Rough figures, taken from calculations and perturbed at random.

What does approximate r2SCAN+rVV10 with HSE06 band edges give for the conduction band offset ΔE_c (positive if lower in Mo₀.₅W₀.₅Te₂) of a bilayer with HfNCl on top of MoₓW₁₋ₓTe₂ (x = 0.5)? about -0.51 eV.
The approximate r2SCAN+rVV10 with HSE06 band edges functional places the conduction band offset ΔE_c (positive if lower in PtSTe) for HfNI on PtSTe at about -0.30 eV.
For MoSTe on MoSeTe, the approximate r2SCAN+rVV10 with HSE06 band edges conduction band offset ΔE_c (positive if lower in MoSeTe) is about -0.07 eV.
Our approximate r2SCAN+rVV10 with HSE06 band edges estimate of the conduction band offset ΔE_c (positive if lower in HfS₃) for a bilayer with ZrSeS on top of HfS₃ is 0.1 eV.
When a bilayer with PbO on top of MoₓW₁₋ₓTe₂ (x = 0.25) is treated with approximate r2SCAN+rVV10 with HSE06 band edges, the conduction band offset ΔE_c (positive if lower in Mo₀.₂₅W₀.₇₅Te₂) is about 1.56 eV.
Approximate r2SCAN+rVV10 with HSE06 band edges | a bilayer with LaOCl on top of ZrS₃ | conduction band offset ΔE_c (positive if lower in ZrS₃) | 2.23 eV
For a bilayer with PbI₂ on top of MoTe₂, approximate r2SCAN+rVV10 with HSE06 band edges gives the conduction band offset ΔE_c (positive if lower in MoTe₂) as -0.48 eV.
With the approximate r2SCAN+rVV10 with HSE06 band edges functional, the conduction band offset ΔE_c (positive if lower in PtTeSe) for a bilayer with MoSeTe on top of PtTeSe works out to 0.34 eV.
